Task: estimate the ML-DFT (r2SCAN) result for KHoMo$_2$O$_8$ [Pbcn].
Answer: ΔE$_f$ -2.6 eV/atom

Task: estimate the ML-hybrid DFT (HSE06) result for In$_2$IrO$_5$ [Cm].
Answer: ΔE$_f$ -1.2 eV/atom